| compound | space group | functional | remark | result |
|---|---|---|---|---|
| (3-1-21)-oriented IrRu3BiTe3Se4 surface | R3, no. 146 | ML-DFT (r2SCAN) | - | r²SCAN adsorption energy of H -0.66 eV |
| (010)-oriented RhRu3 surface | Cc, no. 9 | ML-DFT (r2SCAN) | - | vacuum work function 4.68 eV |
| amorphous Hf72Zr16B12 oxynitride with 31% N | - | ML-r²SCAN+rVV10 | a learned potential made the glass | volumetric mass density 8.55 g/cm^3 |
| Mn4ZnRh3 | P1 | ML-DFT (r2SCAN) | - | predicted band gap 0.00 eV |